Estimates for ideal, clean interfaces

1. P4/nmm LaSF(101) on P-3m1 CaZn2As2(10-11): ML-predicted r2SCAN+rVV10 W$_{sep}$ 0.7 J m-2
2. Li(110) on YAlO3(010) (orthorhombic perovskite structure): ML-predicted r2SCAN+rVV10 (remark: this method failed a lab check: a work of adhesion's change between two substrates) W$_{sep}$ 2.96 J m-2
3. orthorhombic Ru$_5$Si$_3$(010) with a monoclinic TaTe$_2$(20$\bar{1}$) overlayer: ML-predicted r2SCAN+rVV10 W$_{sep}$ 1.39 J m-2
4. cubic SnTe(100) with a monoclinic Pt$_5$Se$_4$(001) overlayer: ML-predicted r2SCAN+rVV10 (remark: this method failed a lab check: work of separation) W$_{sep}$ 0.88 J m-2
5. Fm-3m Ag(110) on P6/mmm MgB2(10-11): ML-predicted r2SCAN+rVV10 W$_{sep}$ 1.85 J m-2
6. trigonal MgO$_2$H$_2$(0001) with a cubic AuZn(110) overlayer: ML-predicted r2SCAN+rVV10 (remark: this method failed a lab check: work of separation) W$_{sep}$ 0.45 J m-2
7. Fd-3m NdMg2(100) on Fm-3m InTe(100): ML-predicted r2SCAN+rVV10 W$_{sep}$ 1.78 J m-2
8. cubic BP(100) with a tetragonal SrS$_2$(001) overlayer: ML-predicted r2SCAN+rVV10 W$_{sep}$ 2.87 J m-2
9. orthorhombic SrN$_6$(113) with a face-centered cubic Ag(111) overlayer: ML-predicted r2SCAN+rVV10 (remark: this method failed a lab check: work of separation) W$_{sep}$ 0.48 J m-2
10. tetragonal Ir$_3$Si(001) with an α-W(100) overlayer: ML-predicted r2SCAN+rVV10 W$_{sep}$ 6.16 J m-2
11. cubic TiRu(111) with a B2 YbIn(100) overlayer: ML-predicted r2SCAN+rVV10 W$_{sep}$ 3.68 J m-2
12. B2 NdCd(110) with a C49 ZrSi$_2$(001) overlayer: ML-predicted r2SCAN+rVV10 W$_{sep}$ 2.21 J m-2
13. β-Co(111) with a body-centered cubic K(100) overlayer: ML-predicted r2SCAN+rVV10 W$_{sep}$ 0.94 J m-2
14. P63/mmc Ti2AlC(0001) on Fm-3m ThN(100): ML-predicted r2SCAN+rVV10 W$_{sep}$ 2.38 J m-2
15. Fd-3m Si(111) on F-43m BeS(110): ML-predicted r2SCAN+rVV10 W$_{sep}$ 0.98 J m-2
16. Fm-3m Li2Te(111) on F-43m BeTe(100): ML-predicted r2SCAN+rVV10 W$_{sep}$ 0.5 J m-2
17. Pm-3m YZn(100) on Pnma Sn2S3(001): ML-predicted r2SCAN+rVV10 (remark: this method failed a lab check: work of separation) W$_{sep}$ 3.82 J m-2
18. orthorhombic SrCO$_3$(001) with an orthorhombic Ru$_4$Si$_3$(010) overlayer: ML-predicted r2SCAN+rVV10 (remark: this method failed a lab check: work of separation) W$_{sep}$ 0.52 J m-2
19. P63/mmc Ru(0001) on Fm-3m Pb(100): ML-predicted r2SCAN+rVV10 W$_{sep}$ 2.33 J m-2
20. hexagonal WN(10$\bar{1}$0) with a rhombohedral LiPb(01$\bar{1}$2) overlayer: ML-predicted r2SCAN+rVV10 W$_{sep}$ 1.13 J m-2
21. trigonal HfTe$_2$(0001) with a tetragonal Ti$_5$Si$_4$(001) overlayer: ML-predicted r2SCAN+rVV10 W$_{sep}$ 1.22 J m-2
22. bcc Cr(100) with a tetragonal V$_3$B$_2$(100) overlayer: ML-predicted r2SCAN+rVV10 W$_{sep}$ 4.92 J m-2
23. CuAu-I-type MnPt(110) with a MAX-phase Zr$_2$InN(0001) overlayer: ML-predicted r2SCAN+rVV10 W$_{sep}$ 4.11 J m-2
24. rhombohedral RbPrSe$_2$(10$\bar{1}$1) with a tetragonal MgSiAs$_2$(110) overlayer: ML-predicted r2SCAN+rVV10 W$_{sep}$ 0.41 J m-2
25. Fe2P-type Pd$_2$Si(10$\bar{1}$0) with a NaCl-type InTe(110) overlayer: ML-predicted r2SCAN+rVV10 W$_{sep}$ 1.58 J m-2
26. tetragonal Cu$_2$CdGeSe$_4$(001) with a cubic GaAs(100) overlayer: ML-predicted r2SCAN+rVV10 W$_{sep}$ 1.15 J m-2
27. rhombohedral NaScO$_2$(10$\bar{1}$4) with a hexagonal Sr(0001) overlayer: ML-predicted r2SCAN+rVV10 (remark: this method failed a lab check: work of separation) W$_{sep}$ 0.41 J m-2
28. hexagonal Ti$_3$Se$_4$(10$\bar{1}$0) with a hexagonal Tm(10$\bar{1}$1) overlayer: ML-predicted r2SCAN+rVV10 W$_{sep}$ 2.43 J m-2
29. hexagonal Tc(0001) with a rhombohedral Ni$_3$Se$_2$(01$\bar{1}$2) overlayer: ML-predicted r2SCAN+rVV10 W$_{sep}$ 2.85 J m-2
30. trigonal ThCu$_2$P$_2$(10$\bar{1}$1) with an orthorhombic AlInN$_2$(100) [wurtzite (11-20)] overlayer: ML-predicted r2SCAN+rVV10 W$_{sep}$ 1.68 J m-2
31. Cmcm HfGe2(001) on Pm-3m RuAl(111): ML-predicted r2SCAN+rVV10 W$_{sep}$ 4.09 J m-2
32. cubic SrTe(100) with a monoclinic ZnSiO$_3$(110) overlayer: ML-predicted r2SCAN+rVV10 W$_{sep}$ 0.93 J m-2